A fitted model's guesses for known or invented materials:

According to ML-r2SCAN, Zn2OTe (space group No. 122) has a first moment of the normalized phonon density of states of 202 cm^-1.
According to ML-r2SCAN+U shifted to the HSE06 gap, RbNaFe2F12 (space group No. 43) has a long-wavelength index of refraction of 1.62.
According to ML-r2SCAN+rVV10, PtS(101) covered by ScAlN2(110) [wurtzite (10-10)] has an interface dipole of -1.92 eV.
According to ML-r2SCAN, MgSc2TeO6 (space group No. 15) has a maximum ωLO(Γ) of 762 cm^-1.